Machine-learning estimates, not calculations

ML-r2SCAN+rVV10 gives a film of YIr2(100) on Ni3S2(01-12) a W_sep of 3.33 J m⁻².
ML-r2SCAN+rVV10 gives a film of CoPt(001) on AlP(110) (remark: this method failed a lab check: work of separation) a W_sep of 3.05 J m⁻².
ML-r2SCAN+rVV10 gives the Ru(0001)/TaSi2(0001) (C40 type) interface (remark: this method has passed no lab check, and failed one on pairs that react) a W_sep of 4.97 J m⁻².
ML-r2SCAN+rVV10 gives Fm-3m LaMg3(111) on P-3m1 HfTe2(0001) a W_sep of 1.23 J m⁻².